Estimated by a model fitted to DFT

Rh(111) on Pd(110); surrogate r2SCAN+rVV10; work of separation 3.66 J m-2
YNi2(110) on TaAs(001); surrogate r2SCAN+rVV10; work of separation 4.55 J m-2
NiGe(011) on TmIn3(111); surrogate r2SCAN+rVV10; work of separation 1.98 J m-2
Zr5Si3(10-10) on ScRh3(110); surrogate r2SCAN+rVV10; work of separation 5.31 J m-2
P-3m1 Sc2C(01-11) on I4/mcm Zr2Ni(101); surrogate r2SCAN+rVV10; work of separation 2.65 J m-2
Fm-3m LiH(100) on P21/c ZnAs2(100); surrogate r2SCAN+rVV10; work of separation 0.46 J m-2
Ru2Si(001) on ScSe(100); surrogate r2SCAN+rVV10; work of separation 2.6 J m-2
K2PtCl6(110) on trigonal La2O3(0001); surrogate r2SCAN+rVV10; work of separation 0.44 J m-2
Ag2MoO4(110) on cubic LaAlO3(110); surrogate r2SCAN+rVV10; work of separation 1.59 J m-2
KErTe2(0001) on InAs(111)A; surrogate r2SCAN+rVV10; work of separation 0.32 J m-2
Ti(0001) on YNi2(111); surrogate r2SCAN+rVV10; work of separation 3.42 J m-2
InTaO4(010) (wolframite structure)–Mg(0001) interface; surrogate r2SCAN+rVV10 (remark: this method failed a lab check: a work of adhesion's change between two substrates); work of separation 1.83 J m-2
Pd(111) on TiB2(10-11); surrogate r2SCAN+rVV10; work of separation 4.18 J m-2
TiRe(110) on SnNb2O6(100); surrogate r2SCAN+rVV10 (remark: this method failed a lab check: work of separation); work of separation 1.47 J m-2
Ni2Si(100) on Si(110); surrogate r2SCAN+rVV10 (remark: this method failed a lab check: work of separation); work of separation 3.57 J m-2
Ag(100) on LiPb(10-11); surrogate r2SCAN+rVV10; work of separation 1.36 J m-2
Cu2ZnGeS4(001) on GaP(110); surrogate r2SCAN+rVV10; work of separation 0.58 J m-2
Co2B(101) on HgF2(111); surrogate r2SCAN+rVV10 (remark: this method failed a lab check: work of separation); work of separation 2 J m-2
Pm-3m NbIr3(111) on I41/amd YSi2(001); surrogate r2SCAN+rVV10; work of separation 4 J m-2
P4/mmm TiAlN2(001) [rock salt (100)] on P3121 Te(10-10); surrogate r2SCAN+rVV10 (remark: this method failed a lab check: work of separation); work of separation 1.19 J m-2
LaPd3(100) on SrRuO3(010); surrogate r2SCAN+rVV10; work of separation 3.54 J m-2
Ni3Se2(10-11) on SrHfO3(010); surrogate r2SCAN+rVV10 (remark: this method failed a lab check: work of separation); work of separation 0.97 J m-2
Ta2Ni(101) on RuAl(100); surrogate r2SCAN+rVV10; work of separation 6.54 J m-2
Fd-3m LiGa(111) on P4/nmm ZrS(001); surrogate r2SCAN+rVV10; work of separation 0.66 J m-2